Predictions of a model fitted to DFT for known or invented materials (not simulated directly).

We ran ML-r2SCAN+rVV10 on AuTe2Se [I4/mmm] and found that its formation energy from the elements is 0.05 eV atom⁻¹.
We ran ML-r2SCAN meta-GGA on Al3AuHf2 [R-3m, rhombohedral] and found that its formation energy from the elements is -0.59 eV atom⁻¹.
We ran ML-r2SCAN meta-GGA on Al2SbY5 [I4/mcm, tetragonal] and found that its formation energy from the elements is -0.61 eV atom⁻¹.
We ran ML-r2SCAN+rVV10 on Al9C4Ga3P12Si4 [Pm, monoclinic] and found that its formation energy from the elements is -0.47 eV atom⁻¹.
We ran ML-r2SCAN meta-GGA on CuPd4Rh3 [I4/mmm, tetragonal] and found that its formation energy from the elements is 0.06 eV atom⁻¹.
We ran ML-r2SCAN+rVV10 on CaMg2Se5 [R-3m, rhombohedral] and found that its formation energy from the elements is -1.18 eV atom⁻¹.
When AuBa12Pt5 [C2/m, monoclinic] is calculated with ML-r2SCAN meta-GGA, the formation energy from the elements is -0.67 eV atom⁻¹.
We ran ML-r2SCAN+rVV10 on Cu2GeS3SeSr [Cm, monoclinic] and found that its formation energy from the elements is -0.89 eV atom⁻¹.
When Ga6N4Sr5 [C2/m, monoclinic] is calculated with ML-r2SCAN meta-GGA, the formation energy from the elements is -0.70 eV atom⁻¹.
We ran ML-r2SCAN meta-GGA on BiGa4Zn [F-43m, cubic] and found that its formation energy from the elements is 0.21 eV atom⁻¹.
We ran ML-r2SCAN meta-GGA on AgCuH6IrLi [P-3m1, trigonal] and found that its formation energy from the elements is -0.12 eV atom⁻¹.
We ran ML-r2SCAN meta-GGA on Al4Ba3Nb2O20Pa2Sr [P1, triclinic] and found that its formation energy from the elements is -3.38 eV atom⁻¹.
When Ba2Pd5Rh5 [Pmmm, orthorhombic] is calculated with ML-r2SCAN meta-GGA, the formation energy from the elements is -0.20 eV atom⁻¹.
We ran ML-r2SCAN meta-GGA on Cr5Mo4Nb [P4/mmm, tetragonal] and found that its formation energy from the elements is 0.18 eV atom⁻¹.
When SiTa6 [P-62m, hexagonal] is calculated with ML-r2SCAN meta-GGA, the formation energy from the elements is -0.20 eV atom⁻¹.
When SrAgSn5 [I4/mmm] is calculated with ML-r2SCAN meta-GGA, the formation energy from the elements is -0.15 eV atom⁻¹.